Predictions of a model fitted to DFT for possibly hypothetical materials.

Crystal, Symmetry, System, Functional, ΔH_sol (elemental solute reference) [eV]
Ru, P63/mmc, dilute Mo solute, ML-r²SCAN, -0.24